Estimates, from a fitted model

For each compound: ML-estimated heat conductivity [W/(m K)]; ML-estimated shear modulus [GPa]
Cr3B = 29.0 171
Sc2PbO4 = 3.15 61
GeP4S4 [Pbam] = 3.16 8.6
CsLi5Te3 = 1.60 14.1
ZnAg2GeSe4 = 0.59 16.9
NaSrBi [F-43m] = 1.74 18.6
Lu3Ga5O12 (lutetium gallium garnet) = 7.4 90
KAg5Te3 = 0.210 11.1
CsNa2La3Sb4 = 0.95 17.2
Sr3Ge = 0.76 12.3
LaCuAsO = 2.55 43.6
HfRhAs = 4.80 81
NaAg5Te3 = 0.223 11.3
NdCuMoO = 11.3 45.6
CdSiSb2 = 4.68 24.8
Ag2ZnGeS4 = 0.74 20.4